Learned estimates of DFT results for materials that may not exist.

ML-r²SCAN+rVV10 with HSE06 band edges run on MnF2(100)/ZnSnP2(101) interface finished: valence offset (film less substrate) = -1.74 eV
ML-r²SCAN+rVV10 with HSE06 band edges run on SnS(100)/MgO(100) interface finished: valence offset (film less substrate) = 1.81 eV
ML-r²SCAN+rVV10 with HSE06 band edges run on InSe(0001) (P63/mmc)/BaSe3(100) interface finished: valence offset (film less substrate) = 0.21 eV
ML-r²SCAN+rVV10 with HSE06 band edges run on RbF(100)/Mg2Si(110) interface, coincidence cell 2 finished: valence offset (film less substrate) = -6.23 eV
ML-r²SCAN+rVV10 with HSE06 band edges run on P4/nmm NdOBr(001) on Pm-3m Mg3NF3(100) (remark: 4f levels left out) finished: valence offset (film less substrate) = -2.26 eV
ML-r²SCAN+rVV10 with HSE06 band edges run on RbCl(100)/La2Zr2O7(110) interface finished: valence offset (film less substrate) = -0.73 eV
ML-r²SCAN+rVV10 with HSE06 band edges run on P-3m1 SrZn2As2(10-11) on Fm-3m PbS(100) finished: valence offset (film less substrate) = 0.66 eV
ML-r²SCAN+rVV10 with HSE06 band edges run on Nd2O2S(01-11)/YVO4(100) interface (remark: 4f levels left out) finished: valence offset (film less substrate) = 2.33 eV
ML-r²SCAN+rVV10 with HSE06 band edges run on ZnGa2O4(110)/RuIn3(101) interface finished: valence offset (film less substrate) = -3.35 eV
ML-r²SCAN+rVV10 with HSE06 band edges run on BaCu2Se2(101)/SrMg2Sb2(0001) interface finished: valence offset (film less substrate) = -0.38 eV
ML-r²SCAN+rVV10 with HSE06 band edges run on HgI2(001)/AlInP2(001) [zincblende (100)] interface, coincidence cell 3 finished: valence offset (film less substrate) = -1.24 eV
ML-r²SCAN+rVV10 with HSE06 band edges run on PbClF(001)/Ca3WO6(10-1) interface finished: valence offset (film less substrate) = 0.27 eV
ML-r²SCAN+rVV10 with HSE06 band edges run on AlN(11-20)/Bi2OS2(001) interface finished: valence offset (film less substrate) = -1.22 eV
ML-r²SCAN+rVV10 with HSE06 band edges run on Pm-3m PbTiO3(110) on F-43m ZnSe(110) finished: valence offset (film less substrate) = -1.52 eV
ML-r²SCAN+rVV10 with HSE06 band edges run on InPS4(100)/ZrGeO4(112) interface finished: valence offset (film less substrate) = 1.73 eV
ML-r²SCAN+rVV10 with HSE06 band edges run on AlInP2(112) [zincblende (110)]/orthorhombic BaTiO3(100) interface finished: valence offset (film less substrate) = 2.49 eV
ML-r²SCAN+rVV10 with HSE06 band edges run on Y2MoO6(010)/SrTiO3(100) interface finished: valence offset (film less substrate) = -0.16 eV
ML-r²SCAN+rVV10 with HSE06 band edges run on NaMgAs(101)/Bi4Ge3O12(110) interface finished: valence offset (film less substrate) = 2.48 eV
ML-r²SCAN+rVV10 with HSE06 band edges run on SrV2O6(001)/FeAs2(101) interface finished: valence offset (film less substrate) = -3.06 eV
ML-r²SCAN+rVV10 with HSE06 band edges run on Ag2ZnSiS4(010)/La2SiO5(100) interface finished: valence offset (film less substrate) = 1.28 eV
ML-r²SCAN+rVV10 with HSE06 band edges run on YF3(010)/HgCdTe2(100) [zincblende (110)] interface finished: valence offset (film less substrate) = -5.58 eV
ML-r²SCAN+rVV10 with HSE06 band edges run on KCuO2(010)/Ca2Ge(001) interface finished: valence offset (film less substrate) = -2.90 eV
ML-r²SCAN+rVV10 with HSE06 band edges run on Nb2O5(100)/SeO2(100) interface finished: valence offset (film less substrate) = 1.02 eV
ML-r²SCAN+rVV10 with HSE06 band edges run on rhombohedral MoS2(0001)/TiS2(0001) interface finished: valence offset (film less substrate) = 0.07 eV